Estimated by a model fitted to DFT

compound; method; remark; work per unit area to separate the interface into two free surfaces [J/m2]
film of Pm-3m YbIn(110) on P2_13 CoSi(110); surrogate r2SCAN+rVV10; -; 2.39
film of P-3m1 Sc2C(01-11) on R-3m BaGeF6(11-20); surrogate r2SCAN+rVV10; this method failed a lab check: work of separation; 1.64